Estimates, from a fitted model

Columns: ML-estimated atomic volume [Å³]; ML-estimated melting point [kelvin]; ML-estimated formation energy [eV/atom]; ML-estimated volume modulus [GPa]; ML-estimated thermal conductivity k [W/(cm K)]
LiV(FPt₃)₂ is 14.0 1405 -0.9 182 0.145
Ca₃AgH₃I₄ is 26 902 -1.2 22.0 0.0110
KBe₂BaB₂O₆F is 11.8 1458 -3.0 66 0.0234
Na₂Ga₈Fe₃Se₁₇ is 24 1109 -0.74 36.5 0.0149
YNi₁₃ is 12.1 1648 -0.15 175 0.473
Cr0.8136In0.0904Ta4S8 is 18.2 1740 -1.2 94 0.0259
GdAl₃Hg₄O₁₀ is 13.4 1347 -2.1 121 0.0166
Mo₂PbS₂O₁₁ is 14.2 902 -1.6 37.4 0.0156
Mn₃BaO₇ is 12.0 1671 -2.2 102 0.0277
NaSrAlBr₂OF₆ (space group #14) is 16.4 768 -2.7 35.1 0.0085
TaGa2 is 17.0 1503 -0.21 130 0.136
Mo₂CaSe₂O₁₁ is 14.3 1011 -1.8 44.8 0.0170
KPH₄O₅ is 11.1 638 -1.7 26.3 0.0107
Ge₄S₄N₂Cl₃O₄ is 21 520 -0.78 14.5 0.0168
Al2Mo5O16 is 13.6 1275 -2.3 46.5 0.0409
KNa₄SnAs₃ is 27 965 -0.53 25.0 0.0101